Machine-learning estimates, not calculations

{"formula": "film of Ta2C (01-11) on AuZn (100)", "xc": "ML-estimated r2SCAN+rVV10", "work of separation [J/m²]": 3.1}